* SnCa$_{3}$O (space group Pm$\bar{3}$m), $\mathrm{C_{Sn}}$: ML-HSE06 (remark: further charges may be stable) (+1/0) level relative to the valence band maximum 0.01 eV
* BaO2 (space group C2/c), F on O's site: ML-r²SCAN with HSE06 band edges (remark: further charges may be stable) (+1/0) level relative to the valence band maximum 1.15 eV